Estimates, from a fitted model

Columns: ML-estimated volume per atom [Å³]; ML-estimated thermal conductivity [W m⁻¹ K⁻¹]
SrZnSi$_{2}$O$_{6}$ | 11.88 2.88
La$_{2}$GeO$_{4}$Te | 17.44 2.54
Rh$_{2}$N | 11.47 24.7
GdFe$_{4}$Cd$_{3}$O$_{12}$ | 11.17 3.64
K$_{3}$Zr$_{4}$TcN$_{4}$O$_{2}$ | 16.05 7.3
TaSb | 20.5 10.1
AsK$_{18}$N$_{3}$O$_{7}$ | 23.6 1.30
SmPS | 20.8 2.64